Properties predicted by machine learning

ML-r2SCAN, quasi-harmonic to first order predicts that Y$_{2}$Sc$_{3}$Cr$_{4}$Mo$_{6}$ in P4/mmm, No. 123 has a mean linear thermal expansion at 300 K by r2SCAN of 8.5 10⁻⁶/K.